Estimates for ideal, clean interfaces

With ML-r2SCAN+rVV10, we obtain for LaSeF(10-10) with an YbIn(100) overlayer (remark: this method failed a lab check: work of separation) a separation work of 1 J m-2.

With ML-r2SCAN+rVV10, we obtain for Pt3Ge(211) with a Mo(100) overlayer a separation work of 4.7 J m-2.

With ML-r2SCAN+rVV10, we obtain for NbP(103) with a NiSb(10-10) overlayer a separation work of 1.3 J m-2.

Calculations on TiH2(112) with a NiAs(10-10) overlayer with ML-r2SCAN+rVV10 yield a separation work of 1.8 J m-2.

With ML-r2SCAN+rVV10, we obtain for LaNi2(111) with an YAg(111) overlayer a separation work of 2.7 J m-2.

With ML-r2SCAN+rVV10, we obtain for AlInP2(112) [zincblende (110)] with a Mn5Ge3(10-10) overlayer (remark: this method failed a lab check: work of separation) a separation work of 1.3 J m-2.

With ML-r2SCAN+rVV10, we obtain for the Ti(0001)–La2SiO5(−101) interface (remark: this method failed a lab check: a work of adhesion's change between two substrates) an ideal work of separation (W_sep) of 1.7 J m-2.

With ML-r2SCAN+rVV10, we obtain for Pnnm CaBr2(100) on Pca21 HfO2(100) a separation work of 0.8 J m-2.

With ML-r2SCAN+rVV10, we obtain for V2O5(001) with a RuAl(111) overlayer (remark: this method failed a lab check: work of separation) a separation work of 2.5 J m-2.

With ML-r2SCAN+rVV10, we obtain for Rh(111) with a Mo5Ge3(110) overlayer a separation work of 4.5 J m-2.

With ML-r2SCAN+rVV10, we obtain for WSi2(001) with a TbTe(100) overlayer a separation work of 1.6 J m-2.

With ML-r2SCAN+rVV10, we obtain for CsPbCl3(100) with a Zr(0001) overlayer (remark: this method failed a lab check: work of separation) a separation work of 2 J m-2.

Calculations on BaMg2Sb2(0001) with a V(100) overlayer with ML-r2SCAN+rVV10 (remark: this method failed a lab check: work of separation) yield a separation work of 1.8 J m-2.

With ML-r2SCAN+rVV10, we obtain for Cmcm VB(010) on P21/m HfS3(001) (remark: this method failed a lab check: work of separation) a separation work of 2.5 J m-2.

Calculations on BiTi8O7(010) with a NbAu2(10-10) overlayer with ML-r2SCAN+rVV10 yield a separation work of 3 J m-2.

With ML-r2SCAN+rVV10, we obtain for Ir(100) with a PtSn2(110) overlayer a separation work of 3.4 J m-2.

Calculations on Ti6O(0001) with a Zr2Ni(101) overlayer with ML-r2SCAN+rVV10 yield a separation work of 3.8 J m-2.

With ML-r2SCAN+rVV10, we obtain for Ti3AlC(100) with a Nb2C(201) overlayer a separation work of 4.5 J m-2.

Calculations on Pd(111) with a WB(001) overlayer with ML-r2SCAN+rVV10 yield a separation work of 4.4 J m-2.

Calculations on ZrSiSe(001) with a Zr5Si3(10-10) overlayer with ML-r2SCAN+rVV10 yield a separation work of 2.1 J m-2.

With ML-r2SCAN+rVV10, we obtain for P6/mmm TiB2(0001) on I41/amd WB(001) a separation work of 5.9 J m-2.

Calculations on ScNiSb(110) with a CuAu(101) overlayer with ML-r2SCAN+rVV10 (remark: this method failed a lab check: work of separation) yield a separation work of 2.5 J m-2.

Calculations on TiAl(101) with a Nb3Sn(111) overlayer with ML-r2SCAN+rVV10 yield a separation work of 3.2 J m-2.

Calculations on Fm-3m NaF(100) on C2/c BiVO4(010) with ML-r2SCAN+rVV10 yield a separation work of 0.4 J m-2.

Calculations on R-3c Ni3C(01-12) on Im-3m Ra(110) with ML-r2SCAN+rVV10 yield a separation work of 2.1 J m-2.

With ML-r2SCAN+rVV10, we obtain for Bi(01-12) with a LaRh2(110) overlayer a separation work of 2.3 J m-2.

With ML-r2SCAN+rVV10, we obtain for CuAu(001) with an Ir3Ge7(100) overlayer a separation work of 3 J m-2.

With ML-r2SCAN+rVV10, we obtain for RuGe(100) with a cubic TaN(100) overlayer (remark: this method failed a lab check: work of separation) a separation work of 3 J m-2.

With ML-r2SCAN+rVV10, we obtain for P63/mmc Co(10-11) on Cmcm VB(010) a separation work of 5.6 J m-2.

Calculations on NdGaO3(001) with a Zr3Te(110) overlayer with ML-r2SCAN+rVV10 (remark: this method failed a lab check: work of separation) yield a separation work of 3.1 J m-2.

Calculations on Ho2O2Se(01-11) with an AlP(110) overlayer with ML-r2SCAN+rVV10 yield a separation work of 1 J m-2.

With ML-r2SCAN+rVV10, we obtain for Cmcm NbB(010) on F-43m YPtSb(110) (remark: this method failed a lab check: work of separation) a separation work of 2.9 J m-2.